Formula & Symmetry & Case & Method & Remark & Result \\
\hline
La3In5S14 (lanthanum indium sulfide) & Cmce, orthorhombic & - & ML-r2SCAN & - & hole effective mass 1.99 m_e \\
Ni3Co2As (nickel cobalt arsenide) & P4/mmm, tetragonal & - & ML-r2SCAN & - & plasma energy 4.29 eV \\
Na3CoBr5 (sodium cobalt bromide) & I4/mcm, tetragonal & (100) slab, from the bulk band edges & ML-HSE06 & - & ionization potential 7.15 eV \\
NbAu2 (10-10) deposited on SiB3 (110) & - & - & ML-r²SCAN+rVV10 & this method failed a lab check & work of separation (WoS) 3.81 J m⁻² \\
amorphous Al30.7Li9.5Si3O56.8 & - & - & ML-r²SCAN+rVV10 & a learned potential made the glass & mass density (ρ) 2.82 g/cm³ \\
Sc-Ta-Ru compound ScTaRu & I4/mmm, tetragonal & - & ML-r2SCAN & - & B0 148 GPa \\
SrHfO3 & Pnma & Nb on Hf's site, in the growth that favours it most & ML-r²SCAN with HSE06 band edges & further charges may be stable & formation energy with the Fermi level at midgap -0.23 eV \\
In3SbS4 & Pnma & at 300 K & ML-r²SCAN+rVV10 & - & kL (no isotope scattering) 1.34 W/(m·K) \\